Values estimated by a neural network for possibly hypothetical materials (not simulated directly).

With ML-DFT (PBEsol), we obtain for the TiCo4In(100) surface [F-43m] a surface formation energy of 2.39 J m⁻².